Estimated by a model fitted to DFT

When P-6m2 MoP(0001) on Pa-3 PdSb2(100) is calculated with ML-estimated r2SCAN+rVV10, the W_sep is 2.99 J m-2.

We ran ML-estimated r2SCAN+rVV10 on HfSi(110) grown on CaWO4(001) (remark: this method failed a lab check: work of separation) and found that its W_sep is 0.77 J m-2.

We ran ML-estimated r2SCAN+rVV10 on InGaP2(001) [zincblende (100)] grown on FeP2(101) and found that its W_sep is 1.95 J m-2.

When VTc(110) grown on CuInSe2(101) is calculated with ML-estimated r2SCAN+rVV10 (remark: this method failed a lab check: work of separation), the W_sep is 2.35 J m-2.

When InN(10-10) grown on CaMoO4(001) is calculated with ML-estimated r2SCAN+rVV10, the W_sep is 0.81 J m-2.

We ran ML-estimated r2SCAN+rVV10 on AlAs(110) grown on ZnGa2O4(110) and found that its W_sep is 1.76 J m-2.

When Cmcm SrSn(001) on Fm-3m YSb(100) is calculated with ML-estimated r2SCAN+rVV10, the W_sep is 0.75 J m-2.

When CuAu(110) grown on PtSi(011) is calculated with ML-estimated r2SCAN+rVV10, the W_sep is 2.52 J m-2.

We ran ML-estimated r2SCAN+rVV10 on trigonal Si3N4(10-10) grown on CaZrO3(001) and found that its W_sep is 2.57 J m-2.

We ran ML-estimated r2SCAN+rVV10 on Ti2AlN(0001) grown on ZnAs(010) (remark: this method failed a lab check: work of separation) and found that its W_sep is 3.4 J m-2.

When hexagonal NbN(10-10) grown on NaF(100) is calculated with ML-estimated r2SCAN+rVV10 (remark: this method failed a lab check: work of separation), the W_sep is 0.3 J m-2.

When Ni3Sn4(100) grown on Cu3Al(021) is calculated with ML-estimated r2SCAN+rVV10, the W_sep is 2.72 J m-2.